Properties predicted by machine learning for known or invented materials (not simulated directly)

orthorhombic Sn4Pd (Pmna)
functional: ML-r²SCAN+rVV10
bare intraband plasma frequency ħω_p: 4.8 eV

NaAcCu5BRh4 (R3m)
functional: ML-DFT (r2SCAN)
bare intraband plasma frequency ħω_p: 3.2 eV

hexagonal As4ZnNiO2 (P-6m2)
functional: ML-DFT (r2SCAN)
bare intraband plasma frequency ħω_p: 3.1 eV

tetragonal GaAg4Pt5 (P4/mmm)
functional: ML-DFT (r2SCAN)
bare intraband plasma frequency ħω_p: 6.6 eV

hexagonal SnYbHf4N2 (P-6m2)
functional: ML-DFT (r2SCAN)
bare intraband plasma frequency ħω_p: 3.1 eV

Sr4CoSnBi (Cmcm)
functional: ML-DFT (r2SCAN)
bare intraband plasma frequency ħω_p: 1.4 eV

cubic Cu6YO8Cl (Fm-3m)
functional: ML-DFT (r2SCAN)
bare intraband plasma frequency ħω_p: 1.4 eV

tetragonal Zn2Cu4La (P4/mmm)
functional: ML-DFT (r2SCAN)
bare intraband plasma frequency ħω_p: 4.9 eV

Na7Cr8Se16 (R-3m)
functional: ML-DFT (r2SCAN)
bare intraband plasma frequency ħω_p: 1.1 eV

tetragonal Mo3Ir (I4/mmm)
functional: ML-DFT (r2SCAN)
bare intraband plasma frequency ħω_p: 6.5 eV

hexagonal Ir3Hf (P63/mmc)
functional: ML-DFT (r2SCAN)
bare intraband plasma frequency ħω_p: 5.0 eV

monoclinic In7Ir4Ca3 (C2/m)
functional: ML-DFT (r2SCAN)
bare intraband plasma frequency ħω_p: 3.6 eV

orthorhombic PdCa (Cmcm)
functional: ML-DFT (r2SCAN)
bare intraband plasma frequency ħω_p: 3.0 eV

tetragonal PtCuTi2 (P4/mmm)
functional: ML-DFT (r2SCAN)
bare intraband plasma frequency ħω_p: 5.1 eV

orthorhombic Ga2RhCa (Pnma)
functional: ML-DFT (r2SCAN)
bare intraband plasma frequency ħω_p: 2.1 eV

tetragonal Rh2GeB2 (I4/mmm)
functional: ML-DFT (r2SCAN)
bare intraband plasma frequency ħω_p: 3.8 eV